Machine-learning estimates, not calculations

At the ML-predicted r2SCAN+rVV10 level, SrAg<sub>5</sub>(0001) covered by MgCu<sub>2</sub>(110) shows an interface separation energy of 2.16 J/m^2.
According to ML-predicted r2SCAN+rVV10, AuSn(0001) covered by TaNi<sub>3</sub>(010) has an interface separation energy of 3.48 J/m^2.
According to ML-predicted r2SCAN+rVV10, Li<sub>2</sub>PdO<sub>2</sub>(011) covered by CrB(021) (remark: this method failed a lab check: work of separation) has an interface separation energy of 2.71 J/m^2.
At the ML-predicted r2SCAN+rVV10 level, Pd(001)/Ta<sub>2</sub>Si(112) (remark: this method has passed no lab check, and failed one on pairs that react) shows a work of interfacial separation per unit area of 4.55 J/m^2.
According to ML-predicted r2SCAN+rVV10, Fm-3m NdSe(100) on I4/mcm TiSb2(101) has an interface separation energy of 1.34 J/m^2.
At the ML-predicted r2SCAN+rVV10 level, FeP<sub>2</sub>(101) covered by Y<sub>3</sub>Al<sub>5</sub>O<sub>12</sub>(100) shows an interface separation energy of 1.08 J/m^2.
According to ML-predicted r2SCAN+rVV10, BaAu<sub>2</sub>P<sub>4</sub>(001) covered by Zn<sub>2</sub>SnO<sub>4</sub>(100) [spinel (110)] has an interface separation energy of 1.5 J/m^2.
At the ML-predicted r2SCAN+rVV10 level, Fm-3m NaI(100) on Ia-3 AgSbF6(100) shows an interface separation energy of 0.62 J/m^2.
According to ML-predicted r2SCAN+rVV10, Fm-3m Pt(100) on P6/mmm YbSi2(11-21) has an interface separation energy of 4.91 J/m^2.
At the ML-predicted r2SCAN+rVV10 level, Fe(110)/LiTaO<sub>3</sub>(11−20) (remark: this method failed a lab check: a work of adhesion's change between two substrates) shows a work of interfacial separation per unit area of 1.76 J/m^2.
According to ML-predicted r2SCAN+rVV10, Fe<sub>2</sub>B(001) covered by Pa(110) has an interface separation energy of 5.13 J/m^2.
According to ML-predicted r2SCAN+rVV10, I4/mcm Ba3SiO5(112) on Pnma Ca2Si(011) has an interface separation energy of 1.6 J/m^2.
At the ML-predicted r2SCAN+rVV10 level, Ge<sub>4</sub>As<sub>2</sub>Te<sub>7</sub>(0001) covered by La<sub>2</sub>O<sub>2</sub>S(0001) shows an interface separation energy of 0.48 J/m^2.
According to ML-predicted r2SCAN+rVV10, InAs(100) covered by Na<sub>3</sub>As(0001) has an interface separation energy of 1 J/m^2.
At the ML-predicted r2SCAN+rVV10 level, BaMoO<sub>4</sub>(101) covered by TiAl(001) (remark: this method failed a lab check: work of separation) shows an interface separation energy of 1.84 J/m^2.
At the ML-predicted r2SCAN+rVV10 level, polar orthorhombic ZrO<sub>2</sub>(110) covered by Bi<sub>12</sub>SiO<sub>20</sub>(110) shows an interface separation energy of 1.72 J/m^2.
According to ML-predicted r2SCAN+rVV10, TaN(10-11) [P-62m] covered by YGe(001) has an interface separation energy of 2.2 J/m^2.
At the ML-predicted r2SCAN+rVV10 level, Fm-3m Au(110) on Pnma IrSi(010) shows an interface separation energy of 2.62 J/m^2.
At the ML-predicted r2SCAN+rVV10 level, Pt(111) covered by ZrSi(001) shows an interface separation energy of 4.64 J/m^2.
According to ML-predicted r2SCAN+rVV10, Cmcm TiSi2(010) on Fddd RuAl2(111) (remark: this method failed a lab check: work of separation) has an interface separation energy of 2.75 J/m^2.
At the ML-predicted r2SCAN+rVV10 level, CoS<sub>2</sub>(100) covered by PtSn<sub>2</sub>(111) shows an interface separation energy of 0.86 J/m^2.
At the ML-predicted r2SCAN+rVV10 level, P63/mmc Hf(0001) on Fm-3m CaTe(100) (remark: this method failed a lab check: work of separation) shows an interface separation energy of 1.2 J/m^2.
At the ML-predicted r2SCAN+rVV10 level, hexagonal MoTe<sub>2</sub>(0001) covered by TiB(101) (remark: this method failed a lab check: work of separation) shows an interface separation energy of 1.66 J/m^2.
According to ML-predicted r2SCAN+rVV10, Y<sub>2</sub>BiO<sub>2</sub>(001) covered by HfRu(110) has an interface separation energy of 2.52 J/m^2.